Surrogate-model predictions for possibly hypothetical materials (not calculations).

cubic Cr$_2$Ge$_3$Mn$_3$O$_{12}$ (space group No. 230) by ML-r2SCAN+U -> m$_e$* 0.41 m0
monoclinic Cl$_6$PtSe (space group No. 12) by ML-r2SCAN+rVV10 -> m$_e$* 1.25 m0
monoclinic F$_{23}$In$_3$Na$_5$SbZn$_3$ (space group No. 4) by ML-r²SCAN -> m$_e$* 0.97 m0
monoclinic CdO$_4$PRb (space group No. 11) by ML-r²SCAN -> m$_e$* 0.52 m0